Estimates, from a fitted model

# ML-estimated highest optical phonon frequency [cm⁻¹]; ML-estimated average atomic volume [Å³]; ML-estimated formation energy [eV/atom]; ML-estimated Young modulus [gigapascals]
Ho3Mg0.5Si0.96Sn0.04S7: 534 21 -1.88 88
Mg0.94Sr0.06TiO3: 750 10.2 -3.26 254
LiZr6 [P6/mmm]: 325 22 -0.05 103
Na2La2Zr3O10: 769 14.0 -3.47 167
Na2PdN2: 854 14.1 -0.15 85
Li3SbSe3: 343 22 -0.99 34.3
GePb2O4: 795 17.1 -1.52 53
LuInO3: 630 13.6 -2.91 182